The following values are all machine-learning estimates of the named functional's results, rather than calculations or measurements. Some random noise has been added.

The ML-predicted DFT-HSE06 prediction for the binding energy (positive if they attract) (between neutral defects) of chlorine in an interstitial position next to sulfur in an interstitial position (Cl_{i}–S_{i}) in α-OSn is 0.3 eV.
ML-predicted DFT-HSE06 predicts the complex binding energy (energy cost of separating the pair) for neutral defects for the Moᵢ–Scᵢ center in tetragonal SnO to be 0.73 eV.
In the case of Li in an interstitial position complexed with substitutional La on the B site in zincblende BN, the binding energy of the complex (neutral defects, energy released on pairing) from ML-predicted DFT-HSE06 is 0.8 eV.
Within the ML-predicted DFT-HSE06 approximation, the pairing energy for neutral defects (isolated defects minus complex) for Ni on Zr's site next to Zn on Si's site in ZrSiO4 (I41/amd) takes the value about 1.1 eV.
This section concerns a molybdenum atom occupying a gallium lattice site adjacent to an arsenic-site vacancy in cubic gallium(III) arsenide, whose complex binding energy (neutral defects, isolated defects minus complex) in ML-predicted DFT-HSE06 is about 0.71 eV.
The ML-predicted DFT-HSE06 prediction for the pair binding energy for neutral pair from neutral constituents (energy cost of separating the pair) of the As–Fe complex (As$_\text{In}$–Fe$_\text{i}$) in bixbyite In$_{2}$O$_{3}$ (Ia-3) is 1.6 eV.
Density functional theory with ML-predicted DFT-HSE06 puts the binding energy (positive if they attract) (between neutral defects) for the C interstitial complexed with a substitutional vanadium impurity at the Mg site in B1 magnesium oxide at 5.45 eV.
The binding energy Eb (isolated defects minus complex) for neutral defects that ML-predicted DFT-HSE06 assigns to a nickel–vacancy defect pair (Ni_W–V_W) in 2H-WSe₂ is 0.4 eV.
